These calculated values have been blurred a little, so none is exact

At the approximate HSE06 hybrid DFT level, the Sn-Y pair (SnHf–YHf) in monoclinic hafnia (P21/c) shows an E_bind (neutral defects, positive if bound) of 0.96 eV.
At the approximate HSE06 hybrid DFT level, Mg on Si's site next to a vacancy of Si in 4H-SiC (P63mc) (remark: Mg_Si–v_Si(0) can rearrange into a lower defect; Mg_Si–v_Si can rearrange into a lower defect; v_Si can rearrange into a lower defect) shows an E_bind ((Mg_Si–V_Si)[0] from Mg_Si[0] + V_Si[0], positive if bound) of 1.12 eV.
According to approximate HSE06 hybrid DFT, the Li-Mg pair (LiAl–MgAl) in aluminum nitride has an E_bind ((Li_Al–Mg_Al)[3-] from Li_Al[2-] + Mg_Al[1-], positive if bound) of -1.41 eV.